Calculated results with some random noise added

Q: What does approximate HSE06 give for Zr on Hf's site next to Zr on Hf's site in HfO2 (Pca21)?
A: The binding energy (positive if they attract) (between neutral defects) is -0.46 eV.

Task: estimate the approximate HSE06 result for a H interstitial beside La replacing a Zr atom in monoclinic ZrO2 (P21/c).
Answer: complex binding energy, La_Zr(-1) + H_i(+1) → La_Zr–H_i(0) 0.62 eV